Estimates for ideal, clean interfaces

crystal; functional; remark; result
orthorhombic TaIrTe4 (001)/hexagonal Li3N (11-20) stack; ML-predicted r2SCAN+rVV10; this method failed a lab check: work of separation; separation work 0.98 J m⁻²
tetragonal WSi2 (001)/orthorhombic NiB (111) stack; ML-predicted r2SCAN+rVV10; -; separation work 2.9 J m⁻²
orthorhombic Cu2GeTe3 (101)/rhombohedral Ca2AsI (0001) stack; ML-predicted r2SCAN+rVV10; this method failed a lab check: work of separation; separation work 0.26 J m⁻²
orthorhombic LaRh (111)/tetragonal IrO2 (101) stack; ML-predicted r2SCAN+rVV10; -; separation work 3.26 J m⁻²
P63/mmc Nb4AlC3(0001) on P63/mmc ZrNi3(10-11); ML-predicted r2SCAN+rVV10; -; separation work 5.03 J m⁻²
cubic Au (110)/cubic Ra (110) stack; ML-predicted r2SCAN+rVV10; -; separation work 2.39 J m⁻²
hexagonal TaSi2 (10-11)/orthorhombic InS (010) stack; ML-predicted r2SCAN+rVV10; this method failed a lab check: work of separation; separation work 1.72 J m⁻²
orthorhombic FeAs2 (010)/tetragonal K2HgO2 (110) stack; ML-predicted r2SCAN+rVV10; -; separation work 0.42 J m⁻²
hexagonal Ru (10-11)/rhombohedral PdCoO2 (01-12) stack; ML-predicted r2SCAN+rVV10; -; separation work 3.25 J m⁻²
Ca (001)/delafossite-type PdCoO2 (01−12); ML-predicted r2SCAN+rVV10; this method has passed no lab check, and failed one on pairs that react; ideal work of separation (W_sep) 2.54 J m⁻²
tetragonal CuAu (001)/hexagonal TaSi2 (0001) stack; ML-predicted r2SCAN+rVV10; -; separation work 3.78 J m⁻²
monoclinic Pt5Se4 (001)/tetragonal TaTe4 (110) stack; ML-predicted r2SCAN+rVV10; -; separation work 0.56 J m⁻²
tetragonal HfSiS (001)/tetragonal RuIn3 (101) stack; ML-predicted r2SCAN+rVV10; this method failed a lab check: work of separation; separation work 0.83 J m⁻²
Mg(0001) on C-ended Ti3AlC(111) (antiperovskite structure); ML-predicted r2SCAN+rVV10; this method has passed no lab check, and failed one on pairs that react; ideal work of separation (W_sep) 2.53 J m⁻²
cubic Na (110)/orthorhombic Fe3Al2Si4 (010) stack; ML-predicted r2SCAN+rVV10; -; separation work 1.44 J m⁻²
TiO2 (112) (I4_1/amd)/rhombohedral LiCoO2 (10-14) stack; ML-predicted r2SCAN+rVV10; -; separation work 0.95 J m⁻²
P63/mmc Ti3SiC2(0001) on I41/a BaMoO4(101); ML-predicted r2SCAN+rVV10; this method failed a lab check: work of separation; separation work 2.02 J m⁻²
Fm-3m Co2FeSi(110) on Pnma NdRhO3(100); ML-predicted r2SCAN+rVV10; this method failed a lab check: work of separation; separation work 2.94 J m⁻²
hexagonal PdTe (10-10)/orthorhombic TaB (010) stack; ML-predicted r2SCAN+rVV10; -; separation work 3.46 J m⁻²
R-3 Mo3Te4(10-11) on R-3 ZnPdF6(01-12); ML-predicted r2SCAN+rVV10; this method failed a lab check: work of separation; separation work 0.75 J m⁻²
Pm-3m ScRh3(100) on F-43m TmNiSb(100); ML-predicted r2SCAN+rVV10; this method failed a lab check: work of separation; separation work 3.52 J m⁻²
rhombohedral MoS2 (0001)/orthorhombic Bi2Al4O9 (100) stack; ML-predicted r2SCAN+rVV10; -; separation work 0.17 J m⁻²
cubic Cu (100)/hexagonal BaAg5 (11-21) stack; ML-predicted r2SCAN+rVV10; -; separation work 2.17 J m⁻²
P63/mmc CaIn2P2(0001) on P-3m1 SnS2(0001); ML-predicted r2SCAN+rVV10; -; separation work 0.76 J m⁻²